Surrogate-model predictions

Within surrogate r2SCAN+rVV10, ZnF₂ (100) with a Ti₃SiC₂ (101̄2) overlayer (remark: this method failed a lab check: work of separation) is found to have a work of separation per unit area of 2.13 J m⁻².

TcP₃ (100) with a HgIn (101̄4) overlayer was studied in surrogate r2SCAN+rVV10 (remark: this method failed a lab check: work of separation), where its work of separation per unit area equals 1.45 J m⁻².

Ag₂ZnSiS₄ (010) with a GaSe (0001) [P6₃/mmc] overlayer was studied in surrogate r2SCAN+rVV10, where its work of separation per unit area equals 0.29 J m⁻².

Within surrogate r2SCAN+rVV10, Pt₂Si (112) with a Ru (0001) overlayer is found to have a work of separation per unit area of 3.89 J m⁻².

Cu₃Au (100) with a Nb₃Si (100) overlayer was studied in surrogate r2SCAN+rVV10, where its work of separation per unit area equals 3.7 J m⁻².

cubic GaN (100) with a SrMg₂Sb₂ (101̄1) overlayer was studied in surrogate r2SCAN+rVV10, where its work of separation per unit area equals 2.43 J m⁻².

P-3m1 CaCd2P2(0001) on R-3m GeSb2Te4(0001) was studied in surrogate r2SCAN+rVV10, where its work of separation per unit area equals 0.55 J m⁻².

La₂BiO₂ (101) with a CoGa (110) overlayer was studied in surrogate r2SCAN+rVV10, where its work of separation per unit area equals 1.54 J m⁻².

Within surrogate r2SCAN+rVV10, CaHI (001) with a LuMg (100) overlayer (remark: this method failed a lab check: work of separation) is found to have a work of separation per unit area of 0.43 J m⁻².

Pt(111) on Ca-ended CaTiO3(010) (orthorhombic perovskite structure) was studied in surrogate r2SCAN+rVV10 (remark: this method failed a lab check: a work of adhesion's change between two substrates), where its interface separation energy equals 1.27 J m⁻².

Ni₂Si (001) with a WN (101̄0) overlayer was studied in surrogate r2SCAN+rVV10, where its work of separation per unit area equals 1.85 J m⁻².

TeO₂ (100) with a Ba₂ZrS₄ (001) overlayer was studied in surrogate r2SCAN+rVV10, where its work of separation per unit area equals 0.68 J m⁻².

RbF (100) with a SrO (100) overlayer was studied in surrogate r2SCAN+rVV10, where its work of separation per unit area equals 0.3 J m⁻².

hexagonal GaN (101̄0) with a LiTa₃O₈ (010) overlayer was studied in surrogate r2SCAN+rVV10, where its work of separation per unit area equals 2.07 J m⁻².

RbTbS₂ (101̄1) with a Rh (111) overlayer was studied in surrogate r2SCAN+rVV10 (remark: this method failed a lab check: work of separation), where its work of separation per unit area equals 1.22 J m⁻².

Within surrogate r2SCAN+rVV10, P63/mmc La(0001) on F-43m ScPtSb(110) (remark: this method failed a lab check: work of separation) is found to have a work of separation per unit area of 2.31 J m⁻².

Within surrogate r2SCAN+rVV10, Pm-3m BaMoO3(100) on Fm-3m HfN(100) is found to have a work of separation per unit area of 2.42 J m⁻².

Within surrogate r2SCAN+rVV10, FePd (101) with a CoPt (101) overlayer is found to have a work of separation per unit area of 3.93 J m⁻².

Within surrogate r2SCAN+rVV10, hexagonal BN (0001) with a CuGaS₂ (110) overlayer is found to have a work of separation per unit area of 0.26 J m⁻².

Within surrogate r2SCAN+rVV10, PtSi (100) with a VIr₃ (110) overlayer is found to have a work of separation per unit area of 4.57 J m⁻².

P42/mnm CrO2(100) on Fm-3m YSe(100) was studied in surrogate r2SCAN+rVV10, where its work of separation per unit area equals 2.77 J m⁻².

CaPtF₆ (011̄2) with a CuGaS₂ (101) overlayer was studied in surrogate r2SCAN+rVV10, where its work of separation per unit area equals 0.56 J m⁻².

Within surrogate r2SCAN+rVV10, CaWO₄ (001) with a ScB₁₂ (100) overlayer (remark: this method failed a lab check: work of separation) is found to have a work of separation per unit area of 1.39 J m⁻².

Within surrogate r2SCAN+rVV10, Ir (100) with a Cr₅B₃ (001) overlayer is found to have a work of separation per unit area of 7.12 J m⁻².